Surrogate-model predictions

When LaMg$_2$(110)/V$_2$C(110) is calculated with surrogate r2SCAN+rVV10, the work of interfacial separation is 2.91 J/m².
When rock-salt NbN(100)/MgCu$_2$(100) is calculated with surrogate r2SCAN+rVV10, the work of interfacial separation is 1.81 J/m².
When CoSn$_2$(101)/Cu(110) is calculated with surrogate r2SCAN+rVV10, the work of interfacial separation is 2.31 J/m².
When Nb(110)/MnTe(0001) is calculated with surrogate r2SCAN+rVV10 (remark: this method failed a lab check: work of separation), the work of interfacial separation is 1.87 J/m².
We ran surrogate r2SCAN+rVV10 on SrHg(110)/Ti(10$\bar{1}$0) and found that its work of interfacial separation is 2.05 J/m².
When Sc$_2$C(0001)/Ti$_8$C$_5$(0001) is calculated with surrogate r2SCAN+rVV10, the work of interfacial separation is 3.57 J/m².
When ScAl$_3$(111)/AlInAs$_2$(100) [zincblende (110)] is calculated with surrogate r2SCAN+rVV10 (remark: this method failed a lab check: work of separation), the work of interfacial separation is 1.47 J/m².
When Ti$_2$GaN(0001)/BaH$_2$(001) is calculated with surrogate r2SCAN+rVV10 (remark: this method failed a lab check: work of separation), the work of interfacial separation is 1.49 J/m².
When ZrS$_3$(001)/TcP$_3$(100) is calculated with surrogate r2SCAN+rVV10, the work of interfacial separation is 0.28 J/m².
We ran surrogate r2SCAN+rVV10 on LaMg$_3$(111)/LaMg$_2$(111) and found that its work of interfacial separation is 1.76 J/m².
When body-centered cubic W(110)/NbGa$_3$(001) is calculated with surrogate r2SCAN+rVV10, the work of interfacial separation is 5 J/m².
We ran surrogate r2SCAN+rVV10 on MgSc$_2$S$_4$(110)/Sc$_2$S$_3$(001) and found that its work of interfacial separation is 0.87 J/m².
We ran surrogate r2SCAN+rVV10 on ThN(111)/Al(111) and found that its work of interfacial separation is 2.98 J/m².
We ran surrogate r2SCAN+rVV10 on CoPt(100)/Fe(110) and found that its work of interfacial separation is 4.39 J/m².
When hexagonal NbN(10$\bar{1}$0)/ScSb(100) is calculated with surrogate r2SCAN+rVV10, the work of interfacial separation is 1.4 J/m².
When I4/mmm ZrH2(101) on Pm-3m BaZrO3(100) is calculated with surrogate r2SCAN+rVV10 (remark: this method failed a lab check: work of separation), the work of interfacial separation is 1.44 J/m².